ML estimates for known or invented materials

When amorphous Zr62Si17La14Al7 oxide is calculated with ML-r²SCAN+rVV10 (remark: a learned potential made the glass), the formation energy per atom (E_form) is -3.5 eV/atom. When PbHf0.5Ti0.5O3/Ca0.5Pb0.5ZrO3 on NdScO3(001) is calculated with an ML model of a dielectric-dependent hybrid + SOC (remark: this method failed a lab check), the ΔE_v (PbHf₀.₅Ti₀.₅O₃ relative to Ca₀.₅Pb₀.₅ZrO₃) is -0.2 eV. We ran ML-DFT-r2SCAN on the gallium nitride (0001̄)–scandium phosphide interface and found that its energy per unit interface area is 0.9 J/m². When amorphous La55Mg23Al22 oxide is calculated with ML-DFT-r2SCAN (remark: a learned potential made the glass), the ε(0) is 20.